A fitted model's guesses for materials that may not exist (not first-principles results).

Ta(110) in contact with β-NaFeO2-structured LiGaO₂(010) / ML-r2SCAN+rVV10 / interfacial separation: 1.60 angstrom
Li(110) on BaO(001) (rock salt structure) / ML-r2SCAN+rVV10 / interfacial separation: 2.52 angstrom
Cu(111) in contact with FeB-structured TiSi(210) / ML-r2SCAN+rVV10 / interfacial separation: 1.76 angstrom
Ni(111) in contact with fluorite-structured NiSi₂(111) / ML-r2SCAN+rVV10 / interfacial separation: 1.73 angstrom
Ni(001) in contact with rock salt-structured TiC(001) / ML-r2SCAN+rVV10 / interfacial separation: 1.64 angstrom
Ca(111) in contact with thortveitite-structured Y₂Si₂O₇(110) / ML-r2SCAN+rVV10 / interfacial separation: 2.03 angstrom
Na(110) in contact with monazite-structured LaPO₄(001) / ML-r2SCAN+rVV10 / interfacial separation: 1.63 angstrom
Pt(111) on Ru-ended RuSi(111) (caesium chloride structure) / ML-r2SCAN+rVV10 / interfacial separation: 1.85 angstrom